Estimates for ideal, clean interfaces

ML-predicted r2SCAN+rVV10 gives Th (100) deposited on ScS (100) a work of separation (WoS) of 1.82 J m⁻².